Estimated by a model fitted to DFT

ML-estimated r²SCAN+rVV10 predicts that In(110) on a SiO2(001) [P4_12_12] substrate (remark: this method failed a lab check: work of separation) has a work of separation of 1.2 J/m².

ML-estimated r²SCAN+rVV10 gives FeAl6(100) on a c-BN(110) substrate (remark: this method failed a lab check: work of separation) a work of separation of 1.5 J/m².

ML-estimated r²SCAN+rVV10 predicts that ScNi2(111) on a Li(110) substrate has a work of separation of 2.2 J/m².

ML-estimated r²SCAN+rVV10 predicts that TaN(10-11) [P-62m] on a ZrH2(101) substrate has a work of separation of 2.9 J/m².

ML-estimated r²SCAN+rVV10 gives C2/c Nb2O5(111) on P21/c ZrO2(111) a work of separation of 1.4 J/m².

ML-estimated r²SCAN+rVV10 predicts that F-43m CdTe(110) on F-43m InP(110) has a work of separation of 0.5 J/m².

ML-estimated r²SCAN+rVV10 gives MnAl(001) on a Co2Al9(001) substrate a work of separation of 3.8 J/m².

ML-estimated r²SCAN+rVV10 predicts that Pm-3m NbO(110) on I41/amd BaCu2O2(001) (remark: this method failed a lab check: work of separation) has a work of separation of 1.6 J/m².

ML-estimated r²SCAN+rVV10 gives NbB2(0001) on a BeTe(111)B substrate (remark: this method failed a lab check: work of separation) a work of separation of 2.2 J/m².

ML-estimated r²SCAN+rVV10 gives Pd20Te7(11-20) on a SrSn(010) substrate a work of separation of 1.5 J/m².

ML-estimated r²SCAN+rVV10 gives PdSi(011) on a RbSmS2(0001) substrate (remark: this method failed a lab check: work of separation) a work of separation of 0.3 J/m².

ML-estimated r²SCAN+rVV10 gives Pm-3m TbMg(100) on R-3m RbLaO2(10-14) (remark: this method failed a lab check: work of separation) a work of separation of 1.5 J/m².